Surrogate-model predictions

A germanium–cadmium defect pair (Ge_Si–Cd_Si) in quartz (silicon dioxide) [P3221] was studied in ML-estimated hybrid DFT (HSE06) (remark: shallow levels aren't counted), where its ε(0/-) − E_v equals 1.86 eV.
Within ML-predicted hybrid DFT (HSE06), a manganese–indium defect pair (Mn_Hf–In_Hf) in ferroelectric orthorhombic hafnium dioxide is found to have an E_b for In_Hf′ + Mn_Hf′′′ -> (In_Hf-Mn_Hf)′′′′ (energy released on pairing) of -0.33 eV.